the junction between β-(In0.125Ga0.875)2O3 and β-AlGaO3 grown on β-Al1.25In0.5Ga0.25O3(−201) was studied in an ML model of a dielectric-dependent hybrid with spin–orbit coupling (remark: this method failed a lab check), where its VBO (first layer − the second layer) equals 0.26 eV.
the junction between BaZrO3 and YGaO3 grown on SrZr0.75Sn0.25O3(001) was studied in an ML model of a dielectric-dependent hybrid with spin–orbit coupling (remark: this method failed a lab check), where its VBO (first layer − the second layer) equals -0.39 eV.
Within an ML model of a dielectric-dependent hybrid with spin–orbit coupling, the junction between KTa0.75Nb0.25O3 and LaAl0.5In0.5O3 grown on Ca0.5Pb0.5SnO3(001) (remark: this method failed a lab check) is found to have a VBO (first layer − the second layer) of 0.12 eV.
β-Al1.5In0.5O3/β-Al1.25In0.5Ga0.25O3 on β-Al0.75Ga1.25O3(−201) was studied in an ML model of a dielectric-dependent hybrid with spin–orbit coupling (remark: this method failed a lab check), where its VBO (first layer − the second layer) equals -0.15 eV.
the junction between SrZr0.5Hf0.5O3 and KTaO3 grown on KTaO3(001) was studied in an ML model of a dielectric-dependent hybrid with spin–orbit coupling (remark: this method failed a lab check), where its VBO (first layer − the second layer) equals -0.22 eV.
Within an ML model of a dielectric-dependent hybrid with spin–orbit coupling, the junction between Ba0.5Pb0.5ZrO3 and Sr0.5Pb0.5HfO3 grown on Ba0.5Pb0.5Hf0.75Ge0.25O3(001) (remark: this method failed a lab check) is found to have a VBO (first layer − the second layer) of -0.17 eV.
Ba0.5Sr0.5Sn0.5Ti0.5O3/SrSnO3 on K0.5Ag0.5NbO3(001) was studied in an ML model of a dielectric-dependent hybrid with spin–orbit coupling (remark: this method failed a lab check), where its VBO (first layer − the second layer) equals 0.43 eV.
the junction between LaScO3 and AgNbO3 grown on PrScO3(001) was studied in an ML model of a dielectric-dependent hybrid with spin–orbit coupling (remark: this method failed a lab check), where its VBO (first layer − the second layer) equals -0.90 eV.
Within an ML model of a dielectric-dependent hybrid with spin–orbit coupling, the junction between β-Al1.5In0.25Ga0.25O3 and β-Al0.5In0.25Ga1.25O3 grown on β-In0.25Ga1.75O3(−201) (remark: this method failed a lab check) is found to have a VBO (first layer − the second layer) of -0.33 eV.
Within an ML model of a dielectric-dependent hybrid with spin–orbit coupling, the junction between SrHf0.75Ti0.25O3 and LaScO3 grown on LaScO3(001) (remark: this method failed a lab check) is found to have a VBO (first layer − the second layer) of -0.19 eV.
Within an ML model of a dielectric-dependent hybrid with spin–orbit coupling, the junction between PbHf0.5Ti0.5O3 and La0.5Y0.5LuO3 grown on K0.5Ag0.5NbO3(001) (remark: this method failed a lab check) is found to have a VBO (first layer − the second layer) of 0.36 eV.
the junction between BiSc0.5In0.5O3 and Sr0.5Pb0.5ZrO3 grown on BaZrO3(001) was studied in an ML model of a dielectric-dependent hybrid with spin–orbit coupling (remark: this method failed a lab check), where its VBO (first layer − the second layer) equals -0.02 eV.
the junction between NaNbO3 and Sr0.5Pb0.5ZrO3 grown on KNbO3(001) was studied in an ML model of a dielectric-dependent hybrid with spin–orbit coupling (remark: this method failed a lab check), where its VBO (first layer − the second layer) equals -0.84 eV.
BaZr0.75Sn0.25O3/BaSnO3 on YInO3(001) was studied in an ML model of a dielectric-dependent hybrid with spin–orbit coupling (remark: this method failed a lab check), where its VBO (first layer − the second layer) equals 0.10 eV.
Within an ML model of a dielectric-dependent hybrid with spin–orbit coupling, the junction between LaInO3 and AgTaO3 grown on PbHfO3(001) (remark: this method failed a lab check) is found to have a VBO (first layer − the second layer) of -0.48 eV.
Within an ML model of a dielectric-dependent hybrid with spin–orbit coupling, the junction between NaTaO3 and SrZrO3 grown on LaAl0.75Sc0.25O3(001) (remark: this method failed a lab check) is found to have a VBO (first layer − the second layer) of 0.02 eV.